ML estimates for real and hypothetical materials (not first-principles results)

With ML-BEEF-vdW, on RPBE's structures, we obtain for the (11-22) surface of ZrNiGa3 (P3m1) an adsorption energy of CH3 by BEEF-vdW of 0.49 eV.
With ML-DFT (r2SCAN), we obtain for V6Ru2C (Immm) a shear modulus of 104 GPa.
Calculations on β-In0.25Ga1.75O3/β-Al0.75Ga1.25O3 grown on β-Al0.5Ga1.5O3(−201) with an ML model of a dielectric-dependent hybrid+SOC (remark: this method failed a lab check) yield an electron barrier from the first layer into the second of 0.68 eV.
Calculations on a nitrogen dopant on an oxygen site (N_O) in BaGeSi3O9 (P-6c2) with ML-DD-RSH-CAM (remark: further charges may be stable) yield a transition level above valence band (0/-1) of 4.10 eV.
Calculations on ordered Zn0.5Hg0.5Se (Pmc2_1) with ML-r²SCAN and r²SCAN+rVV10 yield a static permittivity of 14.9.
With ML-r²SCAN with HSE06's shift, we obtain for Te85W15 glass (remark: a learned potential made the glass; this method failed a lab check) a predicted Tauc gap of 0.76 eV.
Calculations on MgNi2Cu (001) (I4/mmm) with ML-DFT (r2SCAN) yield a work function of 4.20 eV.
With ML-DD-RSH-CAM, we obtain for a fluorine dopant on a selenium site (F_Se) in PtGeSe (Pca2_1) (remark: further charges may be stable) a transition level above valence band (+1/0) of 0.73 eV.
With ML-DFT (r2SCAN), we obtain for WFeCo2 (001) (P4/mmm) a surface energy of 2.92 J/m².
Calculations on MgFeS2 (P6_3/mmc) with ML-r²SCAN+U and HSE06 yield an electronic permittivity of 6.60.
Calculations on the (102) surface of BaAgOF (P4/nmm) (from the bulk band edges) with ML-hybrid DFT (HSE06) yield an ionization potential of 4.47 eV.
Calculations on YbAl2ZnAg2Ir3 (Imm2) with ML-DFT (r2SCAN) yield a plasma frequency of 3.42 eV.
With ML-r²SCAN+U, we obtain for Fe7Tc(AsO4)8 (Pm) a shear modulus of 43.1 GPa.
Calculations on ScTa3N6 (F-43m) with ML-DFT (r2SCAN) yield an electronic permittivity by r2SCAN of 11.5.
With ML-DFT (r2SCAN), we obtain for the interface between Mo3Si and InGaP2(110) an interface energy of 1.31 J/m².
With ML-DFT (r2SCAN), we obtain for Ge2RhO2F (P-1) an energy of formation of -1.40 eV per atom.